The numbers that follow are not calculations or measurements: all are machine-learned estimates of what the specified method would give. Some random noise has been added.

When an extra Mn atom between lattice sites placed at the Mo3Si-on-Si(110) interface (remark: an idealized interface) is treated with ML-predicted r2SCAN, the dopant segregation energy is -3.52 eV.
For a single Ag interstitial at the interface of SiGe(001) with an overlayer of amorphous HfO1.22N0.52 (remark: an idealized interface; a learned potential made the glass), we find the ML-predicted r2SCAN segregation energy per dopant atom to be -1.2 eV.
Applied to the Ta_i defect at an interface site in the Hf (hcp)/Si(001) stack (remark: an idealized interface), ML-predicted r2SCAN gives the segregation energy (final minus initial energy as the dopant leaves the semiconductor interior for the best interface site) as -1.7 eV.
With the ML-predicted r2SCAN functional, the segregation energy (negative when the best interface site is more stable than a site inside the semiconductor) for the Zn_i defect in the interfacial region of amorphous Tm0.7Al0.3O0.91N0.39/SiGe3(001) (remark: an idealized interface; a learned potential made the glass) works out to -4.2 eV.
Within the ML-predicted r2SCAN approximation, the energy of segregation (dopant at the optimal interface site minus dopant in the semiconductor) for Al on a host lattice site where Cr3Ga (relaxed from COD 1524415) meets Si(110) (remark: an idealized interface) takes the value about -1.4 eV.
For an interstitial Ag atom at the boundary between Si(001) and a film of Ca (fcc) (remark: an idealized interface), the ML-predicted r2SCAN segregation energy per atom (most stable interface position minus a position inside the semiconductor) is -3.3 eV.
